Estimated by a model fitted to DFT

With ML-HSE06, we obtain for a single Al atom replacing Hf and Li on the Hf sublattice side by side in m-HfO2 (remark: shallow levels aren't counted) a E(0/-1) − E_VBM of 1.16 eV.
With estimated HSE06, we obtain for the Be_C-Cl_C complex in 4H-SiC [P63mc] (remark: shallow levels aren't counted) a ε(+1/0) − E_V of 2.54 eV.